# Values estimated by a neural network for real and hypothetical materials (not simulated directly)

ML-r2SCAN with HSE06's shift gives amorphous Si86Ni14 oxide (remark: a learned potential made the glass; this method failed a lab check) a predicted Tauc gap of 5.7 eV.
ML-r2SCAN with HSE06 band edges gives substitutional Nb on the H site (NbH) in C12H17NS2 (I-4) (remark: further charges may be stable) a transition level above valence band (0/-1) of 3.3 eV.
ML-r2SCAN gives an amorphous SiO2/HfO2 stack with an oxide layer whose cations are 75% holmium and 25% titanium (remark: a learned potential made the glass; this method failed a lab check; the HfO2 is largely crystalline) a threshold shift of -0.25 V.
ML-r2SCAN+rVV10 with HSE06 band edges predicts that a Ga(010) contact to 1L-SnS (remark: this method failed a lab check) has an electron barrier of 0.9 eV.
ML-r2SCAN+rVV10 gives amorphous (HfO2)0.67(Al2O3)0.136(SiO2)0.102(ZrO2)0.091 (remark: a learned potential made the glass) a formation energy of -3.5 eV/atom.
ML-r2SCAN with hybrid band edges predicts that amorphous Hg0.9Hf0.1O1.1 on monolayer WS2 (remark: a learned potential made the glass; this method failed a lab check) has an electron barrier of -0.2 eV.
ML-r2SCAN gives Ba3SrSc2Sb2O12 (R3) (remark: without LO-TO splitting) a highest zone-center phonon frequency of 772 cm⁻¹.
ML-r2SCAN+rVV10 gives Pd(001) on KTaO3(110) (remark: this method failed a lab check) a work of separation of 1.1 J/m².
ML-r2SCAN gives the (10-10) face of Ti2Ta2AlC3 (P6_3mc) a surface energy of 2.2 J/m².
ML-r2SCAN gives amorphous (SiO2)0.658(Ta2O5)0.208(Al2O3)0.134 (remark: a learned potential made the glass) a formation energy of -2.9 eV/atom.
ML-r2SCAN predicts that LuInO3 (P63/mmc) has a static dielectric constant of 15.
ML-r2SCAN+U gives the (101) face of Sr2MoTeO6 (I4/m) (from the bulk band edges) an ionization potential of 3.6 eV.